Within ML-DFT-r2SCAN, the (010) surface of SbOBr (space group P21/c) is found to have a tensile surface stress averaged over directions of -0.02 N/m.

C32H32N2 (space group P-1) was studied in ML-r2SCAN+rVV10, where its distance to the next valence band equals 0.298 eV.

La3Zn2 (space group P4/mbm) was studied in ML-DFT-r2SCAN, where its density equals 6.24 g/cm³.

Within ML-r2SCAN with HSE06's shift, amorphous La68C32 oxynitride with 42% N (remark: a learned potential made the glass; this method failed a lab check) is found to have a refractive index at 633 nm of 2.222.